Estimates from a network trained on simulations for possibly hypothetical materials

Calculations on ZrTiSn (space group I4/mmm) with ML-DFT (r2SCAN) (remark: probably metallic, and in good metals electrons carry most of the heat) yield a κ_min of 0.77 W/mK.
Calculations on tetragonal LuOAt (space group P4/nmm, no. 129) with ML-r2SCAN+rVV10 yield an energy difference between the first and second conduction bands of 0.1 eV.
Calculations on trigonal Ba3HfPb2O9 (space group P-3m1, no. 164) with ML-DFT (r2SCAN) yield a Debye temperature from the first moment of the phonon density of states of 488 K.
Calculations on orthorhombic TaNbVMo (space group Imm2, no. 44) with ML-DFT (r2SCAN) yield an elastic modulus c13 of 153 GPa.
Calculations on tetragonal MgZn3S4 (space group I-42m, no. 121) with ML-hybrid DFT (HSE06) yield an estimated band gap with SOC of 3.6 eV.
Calculations on orthorhombic SiSnHg4Te4Se4 (space group Cmcm, no. 63) with ML-r2SCAN and PBEsol+U yield an ionic dielectric constant of 9.
Calculations on triclinic SeDy3N3H6S6 (space group P-1, no. 2) with ML-r2SCAN shifted to the HSE06 gap with spin–orbit coupling (remark: 4f levels left out) yield an estimated optical absorption onset relative to Eg of 0.24 eV.
With ML-r2SCAN+rVV10, we obtain for VCo3Cu3 (space group C2/m) a net magnetization of 0.48 T.